ML estimates (not simulated directly).

GdBiO2 in R-3m, rhombohedral, neutral v_O, O-rich conditions / ML-DFT-PBEsol / defect formation enthalpy ΔHf: 4.40 eV
K3Co8Ag3Hg2O24 in C2/m, monoclinic, neutral v_O, O-rich conditions / ML-DFT-r2SCAN / defect formation enthalpy ΔHf: 0.30 eV